ML-r²SCAN predicts that Sc5Ir4Pt (space group P4/mmm, tetragonal) has an estimated bandgap energy of 0.00 eV.